Please note that all values here are machine-learned estimates of the indicated method's results, not actual calculations or measurements. Some random noise has been added.

The defect-pair binding energy (all species neutral, positive for attraction) obtained with ML-estimated HSE06 for the Nb_i defect and Cl at an interstitial site in adjacent positions in the Ge lattice is 0.15 eV.
For the vacancy-dopant cluster Al4V in germanium with Ni at an interstitial site attached, we find the ML-estimated HSE06 sequential binding energy (energy with which the preformed neutral cluster holds one further neutral interstitial) to be about 2.13 eV.
Note that the ML-estimated HSE06 trap binding energy (last interstitial only, all species neutral, positive if trapped) for a vacancy whose nearest neighbours include four Te in Si with an interstitial Ru atom attached is 0.7 eV.
Checked the ML-estimated HSE06 defect-pair binding energy (all species neutral, positive for attraction) for the nearest-neighbour pair of the Cr_i defect and the Na_i defect in SiGe (F-43m) and got 0.77 eV.
ML-estimated HSE06 pair dissociation energy (energy needed to split the neutral pair into isolated neutral defects) for Bi occupying one Ge site and Re on a host lattice site in adjacent positions in the germanium lattice: 0.6 eV.
Estimated interstitial binding energy (relative to the existing neutral cluster and a distant neutral interstitial, positive if bound) for a vacancy decorated with four In on adjacent substitutional sites in silicon after capturing the Cr_i defect (ML-estimated HSE06): 1.43 eV.
Q: What is the ML-estimated HSE06 interstitial trapping energy (energy before capture minus energy after, neutral charge states throughout) for one Hf atom in an interstitial position added to a vacant site bordered by two S in substitutional positions in germanium? A: 3.14 eV.
[ML-estimated HSE06] The binding energy (neutral pair relative to its separate neutral parts, positive if bound) for a defect pair in silicon with the Mo interstitial next to Al occupying one Si site is about 1.5 eV.
The ML-estimated HSE06 value of the complex binding energy (sum of the two neutral formation energies minus that of the neutral pair) for an extra Ta atom between lattice sites immediately neighbouring interstitial Na in Ge is about 0.8 eV.
For the Pt_i defect added to a vacancy with one As on neighbouring lattice sites in silicon (remark: all defects neutral), the ML-estimated HSE06 incremental interstitial binding energy is 4.96 eV.
Question: For the SiP2V complex in germanium (remark: all defects neutral), what is the total binding energy in ML-estimated HSE06? Answer: 2.8 eV.
